Rough figures, taken from calculations and perturbed at random.

For a system consisting of Be at the Ga position neighboring Al at the Ga position in wurtzite gallium nitride, the approximate HSE06 hybrid DFT pair binding energy (positive means attraction) for (Al_Ga–Be_Ga)¹⁻ from Al_Ga⁰ + Be_Ga¹⁻ is -0.36 eV.
For the metastable (0/1+) thermodynamic transition level above the valence band edge of N on O's site next to N on O's site in cubic Y2O3 (Ia-3), approximate r2SCAN meta-GGA yields 2.67 eV.
The pair binding energy (positive means attraction) for neutral pair from neutral constituents that approximate HSE06 hybrid DFT assigns to Ga at the Si position neighboring C at the Si position in low quartz (silica) is about 0.7 eV.
At the approximate HSE06 hybrid DFT level, the energy difference ΔE for Ge-site substitution in bulk-like Ge, measured from the main interface site for the Ge/Si(001) heterojunction with Tl on an interfacial Ge or Si site (1.69×10¹⁴ per cm²) is about -0.05 eV.
Note that the approximate HSE06 hybrid DFT (1-/0) thermodynamic transition level above the valence band edge for interstitial H in 2H-WS2 (P63/mmc) is about 1.0 eV.
The approximate r2SCAN+rVV10 with HSE06 band edges prediction for the ΔE_c (PdSe2 relative to WSe2) of a PdSe2/WSe2 van der Waals heterostructure is about -0.02 eV.
Checked the approximate r2SCAN (VASP, relaxed, spin orbit: False) ΔSBH for electrons for the indium interstitial at site 1 (1 Ti and 8 Si neighbours) in an amorphous Ti0.50Si0.50 contact layer on silicon (sample 25) and got about 0.1 eV.
Method: approximate HSE06 hybrid DFT; property: highest transition-state energy among solute hops; structure: the N–vacancy pair moving on the O sublattice in θ-alumina (q=+1); value: 2.58 eV.
We report the approximate r2SCAN meta-GGA ΔE_m for 3D migration for Cr migration by the vacancy mechanism in Pt (Fm-3m, fcc, on Pt's site, paired with a vacancy of Pt) (remark: In r2SCAN the guest polarises the host, so that the supercell has 14 Bohr magnetons at the lowest form, and 8 at the saddle) as about 1.21 eV.
If approximate HSE06 hybrid DFT is used for the Ge/Si(001) heterojunction with Te on an interfacial Ge or Si site (1.69×10¹⁴ per cm²), the resulting segregation energy from bulk Ge is about -0.14 eV.
Note that the approximate r2SCAN with HSE06 band edges electron injection barrier for PdSb/α-Ga2O3(0001) (remark: this method failed its lab check) is about 1.69 eV.
For the ΔE_v (Hg0.125Cd0.875Te relative to MgSe0.25Te0.75) for Hg0.125Cd0.875Te/MgSe0.25Te0.75 on CdTe(001), the approximate HSE06 with spin–orbit coupling value is about 0.6 eV.
Note that the approximate HSE06 hybrid DFT pair binding energy (positive means attraction) for (Bi_Ge–V_Ge)⁰ from Bi_Ge¹⁺ + V_Ge¹⁻ for a Bi-vacancy complex in diamond-cubic germanium is 1.49 eV.
In the case of PtSTe on HfSSe (remark: this method failed a lab check: barrier for holes), the ΔE_v (HfSSe relative to PtSTe) from approximate r2SCAN+rVV10 with HSE06 band edges is about -0.8 eV.
